Estimated by a model fitted to DFT

R3̄m KNdTe₂(101̄4) on top of I4̄2d MgSiAs₂(110) was studied in ML-r2SCAN+rVV10, where its work of separation equals 0.47 J/m².
Pm3̄m PdCu₃(111) on top of Cmcm ZrSi₂(010) was studied in ML-r2SCAN+rVV10, where its work of separation equals 3.65 J/m².
Fm3̄m Co₂MnSi(111) on top of R3̄m Al₄C₃(0001) was studied in ML-r2SCAN+rVV10 (remark: this method failed a lab check: work of separation), where its work of separation equals 2.22 J/m².
Within ML-r2SCAN+rVV10, RuAl(110) on Nb₂O₅(111) (remark: this method failed a lab check: a work of adhesion's change between two substrates) is found to have a work of separation of 1.45 J/m².
Im3̄m Na(100) on top of Pm3̄m BaMoO₃(111) was studied in ML-r2SCAN+rVV10, where its work of separation equals 1.06 J/m².
P4/mmm MnPd(001) on top of I4/mmm Ba₂SnO₄(001) was studied in ML-r2SCAN+rVV10 (remark: this method failed a lab check: work of separation), where its work of separation equals 1.19 J/m².
Re(0001) on LaGaO₃(100) was studied in ML-r2SCAN+rVV10 (remark: this method failed a lab check: a work of adhesion's change between two substrates), where its work of separation equals 1.76 J/m².
Cmcm HfGe2(010) on Fm-3m CdO(100) was studied in ML-r2SCAN+rVV10 (remark: this method failed a lab check: work of separation), where its work of separation equals 2.56 J/m².